Estimates for ideal, clean interfaces

TeO3(0001) on top of hexagonal CdSe(10-10) | ML-estimated r2SCAN+rVV10 | work of separation: 1.62 J/m²
P63/mmc Zr(10-10) on I41/amd Sn(110) | ML-estimated r2SCAN+rVV10 | work of separation: 3.06 J/m²
CuSe2(101) on top of NdOBr(001) | ML-estimated r2SCAN+rVV10 (remark: this method failed a lab check: work of separation) | work of separation: 0.23 J/m²
PbTe(110) on top of KLaO2(0001) | ML-estimated r2SCAN+rVV10 | work of separation: 0.32 J/m²
Ti8C5(0001) on top of CsH(100) | ML-estimated r2SCAN+rVV10 (remark: this method failed a lab check: work of separation) | work of separation: 1.41 J/m²
TiSi2(001) [Fddd] on top of 1T'-MoTe2(001) | ML-estimated r2SCAN+rVV10 | work of separation: 0.87 J/m²
I-43d Y2C3(100) on P4/mmm CoPt(001) | ML-estimated r2SCAN+rVV10 | work of separation: 2.98 J/m²
TiN(001) on Si-ended Mo3Si(110) (A15 structure) | ML-estimated r2SCAN+rVV10 (remark: this method has passed no lab check, and failed one on pairs that react) | work of separation: 1.75 J/m²
P63/mmc NiSb(10-10) on I-42m Cu2ZnGeS4(110) | ML-estimated r2SCAN+rVV10 (remark: this method failed a lab check: work of separation) | work of separation: 0.77 J/m²
InSb(100) on top of NaI(100) | ML-estimated r2SCAN+rVV10 | work of separation: 0.39 J/m²
TiCoSb(100) on top of OsP2(101) | ML-estimated r2SCAN+rVV10 | work of separation: 3.21 J/m²
I4/mmm Ca4P2O(001) on I4/mmm Sr4As2O(001) | ML-estimated r2SCAN+rVV10 | work of separation: 0.65 J/m²